## CdCl2(0001) covered by MgAl2O4(111)
ML-r2SCAN+rVV10 with HSE06 band edges results
VBO (MgAl2O4 relative to CdCl2): 3.07 eV

## Fm-3m KCl(100) on I4/mmm Ca4As2S(001)
ML-r2SCAN+rVV10 with HSE06 band edges results
VBO (KCl relative to Ca4As2S): -4.41 eV

## cubic ZnS(110) covered by AgGaSe2(103), fit 2
ML-r2SCAN+rVV10 with HSE06 band edges results
VBO (AgGaSe2 relative to ZnS): 0.85 eV

## YOF(01-12) covered by FeSe2(010)
ML-r2SCAN+rVV10 with HSE06 band edges results
VBO (FeSe2 relative to YOF): 3.03 eV

## Ia-3 Ho2O3(100) on P41212 SiO2(001)
ML-r2SCAN+rVV10 with HSE06 band edges results
remark: 4f levels left out
VBO (Ho2O3 relative to SiO2): 1.54 eV

## RbHoO2(10-14) covered by BaTiF6(11-20)
ML-r2SCAN+rVV10 with HSE06 band edges results
remark: 4f levels left out
VBO (BaTiF6 relative to RbHoO2): -4.76 eV

## ScNiBi(110) covered by SnS(100)
ML-r2SCAN+rVV10 with HSE06 band edges results
VBO (SnS relative to ScNiBi): -1.05 eV

## Fm-3m LiBr(100) on Pmn21 Cu2MgSiS4(110)
ML-r2SCAN+rVV10 with HSE06 band edges results
VBO (LiBr relative to Cu2MgSiS4): -1.72 eV

## Ba2OTe(001) covered by ferroelectric orthorhombic ZrO2(110)
ML-r2SCAN+rVV10 with HSE06 band edges results
VBO (ZrO2 relative to Ba2OTe): -2.37 eV

## In2Ge2O7(010) covered by tetragonal BaTiO3(210)
ML-r2SCAN+rVV10 with HSE06 band edges results
VBO (BaTiO3 relative to In2Ge2O7): 1.35 eV

## Fm-3m PbSe(110) on F-43m GaAs(110)
ML-r2SCAN+rVV10 with HSE06 band edges results
VBO (PbSe relative to GaAs): -0.14 eV

## RbLaSe2(11-20) covered by Cs2HgO2(001)
ML-r2SCAN+rVV10 with HSE06 band edges results
VBO (Cs2HgO2 relative to RbLaSe2): -1.06 eV

## Ge(111) covered by trigonal La2O3(0001), fit 2
ML-r2SCAN+rVV10 with HSE06 band edges results
VBO (La2O3 relative to Ge): -3.27 eV

## CuSbS2(001) covered by KNdS2(0001)
ML-r2SCAN+rVV10 with HSE06 band edges results
remark: 4f levels left out
VBO (KNdS2 relative to CuSbS2): 0.99 eV

## BeS(110) covered by rhombohedral LaAlO3(0001)
ML-r2SCAN+rVV10 with HSE06 band edges results
VBO (LaAlO3 relative to BeS): -2.13 eV

## Cmcm KCuO2(010) on I41/amd ZrSiO4(110)
ML-r2SCAN+rVV10 with HSE06 band edges results
VBO (KCuO2 relative to ZrSiO4): 4.15 eV